| Formula | Space group | Functional | Result |
|---|---|---|---|
| Y4Ag2SiAl(10-11) surface | R-3m | ML-DFT (r2SCAN) | tensile surface stress averaged over directions 1.0 N/m |
| CsPaO3 | Pm-3m | ML-r2SCAN+SOC | r2SCAN gap with the coupling 2.8 eV |
| C14H6Br2S4 | P21/c | ML-r2SCAN+rVV10 shifted to the HSE06 gap | Abbe number 8 |
| CaIr2Cu2 | P4/nmm | ML-DFT (r2SCAN) | unscreened plasma energy of free electrons 3.4 eV |